Task: estimate the ML-r²SCAN+rVV10 with HSE06 band edges result for a cubic ScAl3(100) contact on tetragonal Bi2O2Te(112) (remark: this method failed a lab check).
Answer: Ec − EF at the interface -0.58 eV

Task: estimate the ML-r2SCAN result for Pd in Rh at 600 K.
Answer: grain-boundary segregation free energy ΔG_seg -0.24 eV

Task: estimate the ML-r2SCAN result for the (110) surface of La6Rh7Ga16 (space group Fm-3m).
Answer: specific surface energy 1.15 J m⁻²

Q: What does ML-HSE06 on a learned potential's paths give for Sr vacancy hopping in SrSiP2 (space group #122) (ion charge: 2, path: the easiest)?
A: The migration barrier is 0.78 eV.

Q: What does ML-r²SCAN+rVV10 give for 1L BiOI supported on Pd(111)?
A: The unrelaxed work of adhesion is 0.88 J m⁻².

Task: estimate the ML-r²SCAN+rVV10 with HSE06 band edges result for a F-for-S substitution (F_S) in Cs6Si2Sb4S21 (space group #2) (remark: further charges may be stable).
Answer: trap level Et − Ev (+/0) 1.36 eV

Q: What does ML-PBEsol give for Sc3Ta28C21N9 (space group #7)?
A: The estimated bandgap is 0.00 eV.

Task: estimate the ML-HSE06 result for Na4Cr3NpS8 (space group #166).
Answer: estimated bandgap 1.66 eV